Crystal	Space group	System	Functional	Remark	Result
ZnO (zinc(II) oxide)	#225	Zn_i migration, ion charge: 2, path: the easiest	ML-r2SCAN on a learned potential's paths	-	barrier height for migration 0.21 eV
Mo2O3F3	#82	-	ML-r²SCAN	-	estimated E_g 0.00 eV
a-(Y2O3)0.36(Na2O)0.34(K2O)0.3	-	-	ML-r2SCAN+rVV10	a learned potential made the glass	dens. 3.69 g/cm^3
bilayer FeMnTe3	-	-	ML-r2SCAN+rVV10	this method failed a lab check	work of separation W_sep 0.394 J m-2
ordered Rb0.5Li0.5LuO2	#164	-	ML-r2SCAN+rVV10	-	electron effective mass 0.69 m₀
TiPt2Au	Pmmn	-	ML-r²SCAN	-	bare plasma frequency ω_pl 4.32 eV
Fm-3m LiF(100) on Pnma TiSi(110), fit 2	-	-	ML-r2SCAN+rVV10	this method failed a lab check	W_sep 0.54 J m-2
solid solution of sulfur in titanium at a temperature of 750 K	-	-	ML-r²SCAN	-	Gibbs energy of GB segregation -0.48 eV
GaZn2Zr6	#71	-	ML-r²SCAN	-	bare plasma frequency ω_pl 1.97 eV
gamma-nickel	-	dilute-limit W incorporation	ML-r²SCAN	-	enthalpy of dissolution of the solute from its elemental form -0.06 eV
Pt6MnSb	#225	-	ML-r²SCAN	-	shear modulus μ 62 GPa
amorphous Si50Al35Sr15 oxynitride with 15% N	-	-	ML-r2SCAN with HSE06's shift	a learned potential made the glass; this method failed a lab check	estimated optical band gap (Tauc) 5.64 eV
In3RhZr4	#123	-	ML-r²SCAN	-	bare plasma frequency ω_pl 3.86 eV
NaNbO3/Ba0.5Sr0.5TiO3 on Ca0.5Pb0.5SnO3(001)	-	-	an ML model of a dielectric-dependent hybrid + SOC	this method failed a lab check	ΔE_c (Ba0.5Sr0.5TiO3 relative to NaNbO3) 0.25 eV
AuSbTe	#15	-	ML-r2SCAN and r2SCAN+rVV10	-	low-frequency dielectric constant 41.8
a-Al0.7Y0.3O1.5 gate dielectric on 1L WS2	-	-	ML-r2SCAN with hybrid band edges	a learned potential made the glass; this method failed a lab check	conduction-edge offset (Al0.7Y0.3O1.5 relative to WS2) 2.33 eV
SrMnO3 (strontium manganite)	#166	-	ML-r2SCAN, quasi-harmonic to first order	-	r²SCAN orientation-averaged coefficient of linear thermal expansion at 300 K 10.7 ppm/K
I4/mmm TiGa3(112) on R-3m GeSb2Te4(0001)	-	-	ML-r2SCAN+rVV10 with HSE06 band edges	this method failed a lab check	Schottky barrier to the conduction band -0.12 eV
Sc2LiS3	#164	(0001) surface plane	an ML model of the study of adsorption in HSE06 (starting from r2SCAN's structures)	-	adsorption energy E_ads of H at the HSE06 level 0.74 eV
CrAl2B12	#164	-	ML-r²SCAN	-	B_0 193 GPa
Y5PdAu4	P4/mmm	-	ML-r²SCAN	-	bare plasma frequency ω_pl 5.23 eV
a-(Al2O3)0.267(SiO2)0.473(La2O3)0.168(Sc2O3)0.092	-	-	an ML model of a learned potential	-	dens. 3.71 g/cm^3
BeAg4Si2S7	#9	(010) surface plane	ML-r²SCAN	-	E_surf 0.41 J m-2
MnV2LiNa4H12	#5	-	ML-r2SCAN+rVV10	-	shear modulus μ 24.5 GPa